Please note that all values here are machine-learned estimates of the indicated method's results, not actual calculations or measurements. Some random noise has been added.

With the ML-predicted HSE06 functional, the pair dissociation energy (energy needed to split the neutral pair into isolated neutral defects) for H occupying one Te site next to interstitial Ru in zinc-blende CdTe works out to 2.1 eV.
In ML-predicted HSE06, the pair binding strength (energy by which the neutral pair lies below its separate neutral constituents) associated with Bi on the Cd sublattice next to the Cr_i defect in CdTe (F-43m) is about 1.18 eV.
The table lists the ML-predicted HSE06 defect-pair binding energy for the Ta_Si substitutional defect and Cd at a site normally held by Ge on neighbouring sites in SiGe (remark: all defects neutral) as 1.6 eV.
The predicted relaxed separation work (lower of the values for leaving the impurity on the film or on the substrate) for the Sn(100)/niobium monoxide-type NbO(110) interface with H at a coverage of 1.31 ML (remark: not checked against measurements), using ML-predicted r2SCAN, is 0.6 J/m2.
Q: What is the ML-predicted r2SCAN interfacial dopant segregation energy for Al at an interstitial site at the junction of BaSi (relaxed from COD 2311051) and Si(001) (remark: an idealized interface)? A: -2.2 eV.
The predicted work of separation for Ir(111) in contact with B-type pentoxide-type Ta2O5(110) across an interface containing 8.2 O atoms per square nanometre (remark: this method failed a lab check: a work of adhesion's change between two substrates), using ML-predicted r2SCAN+rVV10, is about 0.40 J/m2.
If you need the interfacial work of separation (both surfaces relaxed, impurity retained by the one that binds it more strongly) for the Ru(0001)/B-ended NbB2(0001) (aluminium diboride structure) boundary decorated with an amount of F equivalent to 0.33 ML (remark: this method has passed no lab check, and failed one on pairs that react), ML-predicted r2SCAN+rVV10 gives 1.3 J/m².
What does ML-predicted r2SCAN give for the segregation energy (minimum dopant energy over interface sites minus its energy within the semiconductor) of interstitial Pd at the interface of SiGe(110) with an overlayer of Re (remark: an idealized interface)? about -1.52 eV.
The work of separation that ML-predicted r2SCAN+rVV10 assigns to the Zn(0001)-on-LaScO3(100) (orthorhombic perovskite structure) interface carrying 6.6 S atoms per square nanometre (remark: this method failed a lab check: a work of adhesion's change between two substrates) is 1.1 J/m².
Result for the nearest-neighbour configuration of one Ni atom in an interstitial position and O on the Si sublattice in silicon, ML-predicted HSE06 level, neutral-state binding energy: about 1.54 eV.
At the ML-predicted HSE06 level, the pair binding energy for Bi substituting for O and a single Au interstitial side by side in quartz-type GeO2 (remark: all defects neutral) is 0.63 eV.
Using ML-predicted r2SCAN, we find that the bulk-to-interface transfer energy (dopant energy at the best interface site minus that in the semiconductor) for an interface between Mo3Ge and Si(001) containing interstitial Ru (remark: an idealized interface) is -2.6 eV.
With exchange and correlation described by ML-predicted r2SCAN, the relaxed work of separation (impurity left on the energetically preferred surface) for the Ni(001)/Y2SiO5(-111) (X2 oxyorthosilicate structure) interface with 5.3 B atoms per square nanometre (remark: not checked against measurements) is 1.46 J/m2.
The interfacial segregation energy (energy at the preferred interface site, taking the semiconductor interior as zero) for substitutional As where NbGe2 meets Si(110) (remark: an idealized interface), according to ML-predicted r2SCAN, is about -0.94 eV.
The segregation energy that ML-predicted r2SCAN assigns to one Te atom in place of a host Si atom at the plane of contact between Rh (fcc) and Si(001) (remark: an idealized interface) is -1.5 eV.
